Machine-learning estimates, not calculations

| Compound | Theory | Ideal work of separation [J/m2] |
|---|---|---|
| tetragonal Ba2ZrO4 (001)/rock-salt LiF (100) | ML-estimated r2SCAN+rVV10 | 0.48 |
| I4/mmm OsAl2(001) on P-3m1 MgO2H2(0001) | ML-estimated r2SCAN+rVV10 | 0.33 |